# Neural-network predictions for materials that may not exist (not first-principles results)

Crystal	Space group	System	Method	Remark	Result
lutetium zinc oxide Lu2ZnO4	P6_3/mmc, no. 194	(10-11) surface, from the bulk band edges	ML-DFT-r2SCAN	-	ionization potential (IP) 4.98 eV
calcium aluminum oxide CaAl2O4	P2_1/c, no. 14	Ca antisite on the Al site, in the growth that favours it most	ML-r²SCAN with HSE06 band edges	further charges may be stable	E_form (EF at midgap) 1.96 eV
Sr2Ir3O8	C2/c	-	ML-DFT-r2SCAN	-	bulk modulus 123 GPa
In-Ga-Ni compound In6Ga3Ni14	I4/m, no. 87	-	ML-r²SCAN, from the Fermi surface	-	average Drude plasma frequency 3.39 eV
Al(111) coating on TiAl-terminated Ti3AlC(001)	-	-	ML-r²SCAN+rVV10	this method failed a lab check	work of separation W_sep 2.47 J m-2
Na2Ni3Sb	R-3m	neutral Ni vacancy, Ni-rich	ML-DFT-r2SCAN	-	E_form 0.15 eV
MgPoBr6	P-1, no. 2	-	ML-r²SCAN+U+rVV10	-	ΔHf -0.94 eV per atom
Ta-Mg-Cu compound TaMgCu4	F-43m, no. 216	(110) surface	ML-DFT-r2SCAN	-	vacuum work function 4.41 eV
Sc-Rh-In compound Sc2RhIn	P4/mmm, no. 123	-	ML-DFT-r2SCAN	-	ΔHf -0.77 eV per atom
HgZn4Ge2S7	Cc, no. 9	neutral vacancy on the Ge sublattice, Ge-rich	ML-DFT-r2SCAN	-	E_form 1.57 eV
Al5C3N(0001) (P6_3/mmc)/AlGaAs2(001) (P-4m2) [zincblende (100)] junction	-	-	ML-r²SCAN+rVV10 with HSE06 band edges	-	valence band lineup (Al5C3N measured from AlGaAs2) -0.86 eV
gadolinium indium sulfide GdInS3	P2_1/m, no. 11	-	ML-DFT-r2SCAN	-	conduction-band effective mass 1.11 mₑ
amorphous S15Se56B29	-	-	ML-r²SCAN+rVV10	a learned potential made the glass	density (d) 3.38 g/cc
niobium nickel aluminum germanide NbNiAl4Ge2	R-3m, no. 166	-	ML-DFT-r2SCAN	-	ΔHf -0.34 eV per atom
amorphous Mg39Mo61 alloy	-	-	ML-DFT-r2SCAN	a learned potential made the glass	formation energy 0.33 eV per atom
HgI2(001) (P4_2/nmc)/GdAlO3(001) (Pnma) junction	-	-	ML-r²SCAN+rVV10 with HSE06 band edges	4f levels left out	valence band lineup (HgI2 measured from GdAlO3) 0.90 eV
barium palladium oxide Ba2PdO3	Immm, no. 71	(100) surface	ML-r²SCAN+rVV10	-	ionization potential (IP) 2.51 eV
Bi2Cu3TiLaP2(111)	P2/m, no. 10	-	ML-r²SCAN+rVV10	-	vacuum work function 4.06 eV
NiAl/Si(110) Schottky contact	-	-	ML-r²SCAN with HSE06 band edges	this method failed a lab check	barrier height ΦBn 0.48 eV
film of WP2(111) (Cmc2_1) on Si3N4(10-10) (P6_3/m), coincidence cell 2	-	-	ML-r²SCAN+rVV10 with HSE06 band edges	this method failed a lab check	barrier height ΦBn 3.68 eV
Cs2Co3Si9As4Os16	P4/mmm, no. 123	-	ML-r²SCAN+rVV10	-	shear modulus 65 GPa
W-Sc-Mn compound W10Sc3Mn17	Pm, no. 6	-	ML-r²SCAN+rVV10	-	predicted electronic band gap 0.00 eV
Pt(001) coating on Ru-terminated RuSi(111)	-	-	ML-r²SCAN+rVV10	this method failed a lab check	work of separation W_sep 4.34 J m-2
Ga2Se2S	I41md	As on S's site	ML-r²SCAN+rVV10 with HSE06 band edges	further charges may be stable	acceptor level (0/-) above Ev 1.20 eV